Output of a DFT surrogate for materials that may not exist (not first-principles results)

When the GaAs/InxGa1−xSb (x = 0.3125) heterojunction on GaAs(001) is calculated with ML-HSE06+SOC (remark: this method failed a lab check), the CBO (In0.3125Ga0.6875Sb − GaAs) is 0.0 eV.